Estimated by a model fitted to DFT

ML-estimated r2SCAN+rVV10 predicts that P21/c Ba2Bi2O5(100) on Pmn21 Cu2CdSiS4(010) has a work per unit area to separate the interface into two free surfaces of 0.6 J/m^2.